Neural-network predictions for known or invented materials.

When melt-quenched amorphous Hf23.1Al15.2Sc3.8O24.3N33.6 is calculated with ML-r2SCAN+rVV10 (remark: a learned potential made the glass), the density ρ is 7.5 g/cm3.

When the YIn0.75Al0.25O3/CaTiO3 interface, strained to K0.5Ag0.5Ta0.75Sb0.25O3 (001) is calculated with an ML model of a dielectric-dependent hybrid+SOC (remark: this method failed a lab check), the valence-band edge of the first layer above that of the second layer is 0.0 eV.

We ran ML-r2SCAN+rVV10 on melt-quenched amorphous As-Al-Te-Se (31 at.% Al, 21 at.% Te and 13 at.% Se, balance As) (remark: a learned potential made the glass) and found that its energy of formation from the elements is -0.4 eV/atom.

When an Au(111) coating on Al-terminated 211 MAX-structured V2AlC(0001) is calculated with ML-r2SCAN+rVV10 (remark: this method failed a lab check), the interface separation energy is 3.1 J/m².

We ran ML-DFT (PBEsol) on Ca2PdGe3(012) surface [Fmmm] and found that its electron work function is 3.8 eV.

We ran an ML model of the study of adsorption in HSE06 (starting from r2SCAN's structures) on B10O9N4(21-31) surface [P-62m] and found that its HSE06 adsorption energy of H is 0.4 eV.

We ran ML-r2SCAN meta-GGA on Mg2Al5Ni5Pt2 [P6/mmm] and found that its plasma frequency is 4.4 eV.

We ran ML-r2SCAN+rVV10 on melt-quenched amorphous Si-Sc-O (cation ratio Si:Sc = 81:19) (remark: a learned potential made the glass) and found that its density ρ is 2.5 g/cm3.

When HfVCu(001) surface [I4/mmm] is calculated with ML-RPBE, the adsorption energy of OH calculated with the RPBE functional is -1.6 eV.

When AgPd2O4 [P21] is calculated with ML-r2SCAN meta-GGA, the bulk modulus B_0 is 149 GPa.

When a Cu3Au(111) coating on sinoite-structured Si2N2O(110) is calculated with ML-r2SCAN+rVV10 (remark: this method failed a lab check), the interface separation energy is 1.5 J/m².

We ran ML-HSE06 hybrid DFT on the Sc vacancy in Sc6TeO12 [R-3] (remark: further charges may be stable) and found that its ε(+1/0) − E_v is 1.6 eV.

We ran ML-r2SCAN+U on MnIn3Sn2O10 [R-3] and found that its estimated bandgap energy is 0.9 eV.

When melt-quenched amorphous Si-K-P-Na-O (cation ratio Si:K:P:Na = 48:33:10:9) is calculated with ML-r2SCAN with HSE06's shift (remark: a learned potential made the glass; this method failed a lab check), the estimated optical band gap (Tauc) is 6.0 eV.

When amorphous Si84Mg16 oxide is calculated with an ML model of a learned potential, the density ρ is 2.3 g/cm3.

When melt-quenched amorphous Ge-Te (21 at.% Te, balance Ge) is calculated with ML-r2SCAN+D3 (remark: a learned potential made the glass), the form. energy is 0.0 eV/atom.

We ran ML-r2SCAN+rVV10 on CH2O2·HF [Pnma] and found that its estimated bandgap energy is 6.1 eV.

When SrGeO3(11-1)/CdTe(110) is calculated with ML-r2SCAN+rVV10 (remark: this method failed a lab check), the work of separation per unit area is 0.5 J/m².

We ran ML-HSE06 hybrid DFT on LiMn3Se4F2 [P-3m1] and found that its estimated bandgap energy is 0.0 eV.

We ran ML-r2SCAN+rVV10 on In2O3(110)/cubic GeTe(111) (remark: this method failed a lab check) and found that its work of separation per unit area is 1.2 J/m².

When the neutral Se vacancy in V16PSe15 [Cm] (selenium-rich environment) is calculated with ML-r2SCAN+D4, the formation energy E_f is 3.9 eV.

We ran an ML model of the study of adsorption in HSE06 (starting from r2SCAN+rVV10's structures) on the (023) surface of Mg2ZrS4 [Cmcm] and found that its CO adsorption energy (HSE06) is -0.5 eV.

We ran ML-r2SCAN+rVV10 on CsLiZrCl6 [P-31c] and found that its m_e* is 15 m0.

We ran ML-r2SCAN+rVV10 with HSE06 band edges on the Au self-interstitial in FrRb3Au4 [R-3m] (growth conditions giving the lowest defect formation energy) (remark: further charges may be stable) and found that its ΔH_f (E_F = E_VBM + E_g/2) is 0.7 eV.

We ran ML-r2SCAN+rVV10 on In3(PO4)2F3·7H2O [P-1] and found that its m_e* is 0.5 m0.

When Mg on In's site in BiInS3 [P21/m] is calculated with ML-r2SCAN+rVV10 with HSE06 band edges (remark: further charges may be stable), the ε(0/-1) − E_v is 0.1 eV.

We ran ML-r2SCAN meta-GGA on Mg15Zr48InN16 [P-6m2] and found that its estimated bandgap energy is 0.0 eV.

When F at the O position in Ra5CaO6 [C2/m] (growth conditions giving the lowest defect formation energy) is calculated with ML-r2SCAN with HSE06 band edges (remark: further charges may be stable), the ΔH_f (E_F = E_VBM + E_g/2) is -1.2 eV.

We ran ML-r2SCAN+rVV10 on the 1L HfS2/TiC(100) interface and found that its unrelaxed work of separation W_sep is 0.5 J/m².

When interstitial Ba in Ba3La2Sb4 [Pnma] is calculated with ML-r2SCAN+rVV10 with HSE06 band edges (remark: further charges may be stable), the ε(+1/0) − E_v is 0.7 eV.

When Cu2MgSiS4(010)/tetragonal ZrO2(101) is calculated with ML-r2SCAN+rVV10 (remark: this method failed a lab check), the work of separation per unit area is 0.7 J/m².

We ran ML-r2SCAN with HSE06 band edges on Cr at the Si position in BaSi4O9 [P321] (growth conditions giving the lowest defect formation energy) (remark: further charges may be stable) and found that its ΔH_f (E_F = E_VBM + E_g/2) is 0.8 eV.